All values below are estimates from a machine-learned model of what the named method would give, not calculations or measurements. Some random noise has been added.

The entry for a complex of the Ni interstitial and the N interstitial in beta-gallium sesquioxide records the ML-HSE06 binding energy (> 0 is attractive) for neutral defects as about 4.2 eV.
For reference, the ML-HSE06 Eb for neutral pair from neutral constituents (isolated defects minus complex) for a vacancy of O next to interstitial B in rhombohedral LaAlO3 (R-3c) is 2.0 eV.
The ML-HSE06 binding energy (positive if they attract) (between neutral defects) for the V_O–O_i complex in baddeleyite (zirconia) is 7.6 eV.
For the Eb for neutral pair from neutral constituents (isolated defects minus complex) for the Si_O–Co_i complex in cubic scandium oxide (Ia-3, No. 206), the ML-HSE06 value is about 4.75 eV.
Note on a vacancy of P next to interstitial Ni in zinc-blende GaP (F-43m): E_bind for neutral defects (positive = bound) with ML-HSE06 is about 2.2 eV.
The predicted pairing energy (neutral pair from neutral constituents, positive means attraction) for O in an interstitial position neighboring Mo in an interstitial position (O_i–Mo_i) in AlN, using ML-HSE06, is 4.78 eV.
Method: ML-HSE06; property: association energy (> 0 is attractive) for neutral defects; structure: Cd on Si's site next to Zn on Si's site in α-quartz SiO2 (P3221); value: 2.38 eV.
For reference, the ML-HSE06 pairing energy (neutral pair from neutral constituents, positive means attraction) for Liᵢ–As(O) in θ-Al₂O₃ (C2/m) is 3.60 eV.
Q: What is the ML-HSE06 complex binding energy for neutral defects (positive means attraction) for a vacancy of Ti next to Nb on Ti's site in rutile TiO2 (P42/mnm)? A: about 3.04 eV.
What does ML-HSE06 give for the complex binding energy (positive if bound) for neutral defects of a substitutional molybdenum impurity at the gallium site paired with a substitutional zirconium impurity at the gallium site in zinc blende gallium monophosphide (F-43m)? 0.4 eV.
The ML-HSE06 prediction for the binding energy of the complex (neutral defects, positive = bound) of H on P's site next to interstitial Ti in zinc-blende GaP (F-43m) is 2.5 eV.
Method: ML-HSE06; property: binding energy (positive if bound) for neutral pair from neutral constituents; structure: a vacancy–C defect pair (V(O)–C(Ce)) in ceria (cerium(IV) oxide); value: 0.4 eV.
[ML-HSE06] The pairing energy for neutral defects (energy cost of separating the pair) for the vacancy–sulfur complex (V<sub>Al</sub>–S<sub>As</sub>) in zincblende AlAs (F-43m, cubic) is about 2.6 eV.
The ML-HSE06 functional places the binding energy E<sub>b</sub> (neutral pair from neutral constituents, isolated defects minus complex) for Si on O's site next to interstitial Pt in Cu2O (Pn-3m) at about 2.7 eV.
